Estimates, from a fitted model

# ML-estimated band gap [electron-volts]; ML-estimated bulk modulus [GPa]; ML-estimated highest phonon frequency [cm⁻¹]; ML-estimated static relative permittivity
TlBi0.42Sb0.58Te2 (R-3m): 0.15, 35, 123, 200
RbAu3S2: 2.26, 15, 361, 9
Cr4CdNiSe8 (F-43m): 0.77, 76, 298, 14
MoO(As2O7) (C2/m): 2.96, 55, 1053, 14
EuCrS4: 1.04, 52, 431, 14
In2SiSnS6: 2.07, 32, 549, 18
tungsten lead fluoride (WPbF6): 2.36, 35, 630, 13
AlN0.76Sb0.24: 1.64, 140, 726, 12
Cd0.95Al0.05Cr2Se3.93: 1.27, 80, 307, 12
barium tantalum oxide (BaTa2O6): 3.65, 130, 902, 51
Tl2Te0.9Se0.1Br6: 2.04, 19, 199, 16
potassium ytterbium oxide (KYbO2): 4.47, 90, 506, 13
rubidium erbium chloride (RbErCl4): 6.59, 19, 271, 6.3
thallium gallium mercury selenide (TlGaHg2Se4): 1.43, 31, 257, 23
silver ytterbium telluride (AgYbTe2): 0.87, 48, 140, 19
GaTaS0.7O3.3: 3.15, 140, 833, 18
KCuPSe3: 1.93, 23, 441, 10
manganese gallium iron oxide (Mn0.4831Ga0.0099Fe2.473O4): 1.57, 180, 653, 18
neodymium lutetium vanadium oxide (Nd0.46Lu0.54VO4) (I41/amd): 3.60, 130, 905, 11
neodymium copper telluride (NdCuTe2): 0.88, 55, 166, 20
Ag2Ga2GeSe6: 1.96, 40, 297, 11
Ca2LuTaO6 (P21/c): 4.65, 150, 800, 25
SiBi0.5Ge1.5S4: 1.98, 27, 554, 16
Cu1.13PAg1.87S4: 2.44, 66, 523, 9